Predictions of a model fitted to DFT for known or invented materials:

compound; theory; remark; ε(0)
amorphous Al34Ba30La25Si11 oxide; ML-DFT-r2SCAN; a learned potential made the glass; 14.1
melt-quenched amorphous Se₀.₄₉Te₀.₂₃Ge₀.₂₁Sb₀.₀₇; ML-DFT-r2SCAN; a learned potential made the glass; 13.8
melt-quenched amorphous silicon boron oxynitride (Si₀.₆₇B₀.₃₃O₁.₂₄₅N₀.₃₉₃); ML-DFT-r2SCAN; a learned potential made the glass; 4.39
amorphous Ge17Te37S46; ML-DFT-r2SCAN; a learned potential made the glass; 13.6
melt-quenched amorphous Zr₀.₈₄Si₀.₁₆Ox; ML-DFT-r2SCAN; a learned potential made the glass; 19.9
melt-quenched amorphous Te₀.₇₁Ag₀.₂₉; ML-DFT-r2SCAN; a learned potential made the glass; 36.2
amorphous Sn87Ni13 oxynitride with 37% N; ML-DFT-r2SCAN; a learned potential made the glass; 20.7
amorphous Zn67Sn21Te6Hf6 oxide; ML-DFT-r2SCAN; a learned potential made the glass; 14.8
melt-quenched amorphous Si₀.₆₄Ta₀.₂₁C₀.₁₁N₀.₀₄ (mass density 2.080 g cm⁻³); ML-DFT-r2SCAN; a learned potential made the glass; 17.6
amorphous Cu82Bi18 oxide; ML-DFT-r2SCAN; a learned potential made the glass; 16.4
melt-quenched amorphous hafnium zirconium oxynitride (Hf₀.₅₁Zr₀.₄₉O₁.₆₃₄N₀.₂₄₄); ML-DFT-r2SCAN; a learned potential made the glass; 23.3
amorphous Si73Y16B11 oxide; ML-DFT-r2SCAN; a learned potential made the glass; 5.54
melt-quenched amorphous zirconium silicon phosphorus oxynitride (Zr₀.₄₁Si₀.₄P₀.₁₉O₁.₈₂₄N₀.₁₈); ML-DFT-r2SCAN; a learned potential made the glass; 9.7
amorphous Ni53Zr47 oxide; ML-DFT-r2SCAN; a learned potential made the glass; 19.2
amorphous Ge18Te47Se35; ML-DFT-r2SCAN; a learned potential made the glass; 17.3
melt-quenched amorphous Sn₀.₇₅Si₀.₁₅In₀.₁O₁.₉₅; ML-DFT-r2SCAN; a learned potential made the glass; 13.2
melt-quenched amorphous Se₀.₆₁Te₀.₂₄Al₀.₁₅; ML-DFT-r2SCAN; a learned potential made the glass; 16.4
melt-quenched amorphous Se₀.₃₇Ga₀.₃₂Ge₀.₃₁; ML-DFT-r2SCAN; a learned potential made the glass; 16.4
melt-quenched amorphous Si₀.₉₂B₀.₀₈O₁.₉₆; ML-DFT-r2SCAN; a learned potential made the glass; 3.70
melt-quenched amorphous silicon hafnium oxynitride (Si₀.₉₄Hf₀.₀₆O₀.₅₈N₀.₉₄₇); ML-DFT-r2SCAN; a learned potential made the glass; 7.6
melt-quenched amorphous Se₀.₄₉Te₀.₃₂Ge₀.₁₉; ML-DFT-r2SCAN; a learned potential made the glass; 13.8
melt-quenched amorphous Zn₀.₄₃Ta₀.₃₇Hf₀.₂O₁.₇₆; ML-DFT-r2SCAN; a learned potential made the glass; 17.5
melt-quenched amorphous silicon strontium oxynitride (Si₀.₉Sr₀.₁O₀.₅₅₁N₀.₈₉₉); ML-DFT-r2SCAN; a learned potential made the glass; 7.9
melt-quenched amorphous Sb₀.₄₂Se₀.₂₉S₀.₁₇Te₀.₁₂; ML-DFT-r2SCAN; a learned potential made the glass; 32.3